The ML-estimated heat conductivity of BaF3K is roughly 2.0 W/(m K).
Students should remember that AgCd4In5Se12 has an ML-estimated band gap energy of 1.43 eV.
Ce5Sb3 is associated with an ML-estimated energy of formation of -1.0 eV/atom.
Lab notebook, p. 12: CuIr2Te3.6S0.4, ML-estimated Debye temperature = 180 K